Surrogate-model predictions

At the estimated HSE06 level, one Ni atom in an interstitial position and the O vacancy on neighbouring sites in baddeleyite-type HfO2 (remark: shallow levels aren't counted) shows a 0/-1 charge-state transition energy above the VBM of 4.98 eV.
At the estimated HSE06 level, a complex of one Sc atom in place of a host Ga atom and the Mo-on-Ga substitution at nearest-neighbour separation in β-Ga2O3 (remark: shallow levels aren't counted) shows a location of ε(+3/+2) above the valence band edge of 1.34 eV.
At the ML-predicted HSE06 level, a complex of Be substituting for Al and substitutional Si on the Al sublattice in sapphire (Al2O3) shows a binding energy (positive if they attract) (Be_Al(0) + Si_Al(+1) → Be_Al–Si_Al(+1)) of 0.24 eV.
According to estimated HSE06, a complex of S substituting for N and Zr replacing a Ga atom in wurtzite GaN has a Fermi-level-dependent binding energy at mid-gap of -0.73 eV.
At the surrogate HSE06 level, interstitial P diffusion in SiC (F-43m) (3C, charge +1) shows a rate-limiting migration barrier of 2.02 eV.
At the estimated HSE06 level, a complex of F at an interstitial site and a single Fe atom replacing Si at nearest-neighbour separation in silicon shows a binding energy (Fermi level at mid-gap) of 0.64 eV.
According to estimated r2SCAN, Al in interstitial configuration carrying total charge +3 in ZrO2 (P21/c) (monoclinic) has a hopping barrier for long-range diffusion of 2.25 eV.
According to surrogate HSE06, Se on Te's site next to a vacancy of Te in zinc-blende CdTe has a charge-conserving binding energy for Se_Te(0) + v_Te(0) → Se_Te–v_Te(0) of 0.16 eV.
According to surrogate HSE06, an extra, interstitial Ni atom beside substitutional Si on the Ge sublattice in rutile GeO2 (P42/mnm) has a binding energy (positive if they attract) (Fermi level at mid-gap) of 0.12 eV.
At the ML-estimated HSE06 level, the nearest-neighbour configuration of Mn occupying one Al site and one Ti atom in place of a host Al atom in wurtzite AlN shows a defect-pair binding energy for Mn_Al(-1) + Ti_Al(-1) → Mn_Al–Ti_Al(-2) of -0.28 eV.
According to ML-estimated HSE06, Cd on Si's site next to interstitial K in alpha-quartz SiO2 has a binding energy of the pair in charge state -3 of 0.18 eV.
At the surrogate r2SCAN level, interstitial Mn diffusion in Y2O3 (Ia-3) (bixbyite, charge 0) shows an activation energy for migration of 0.7 eV.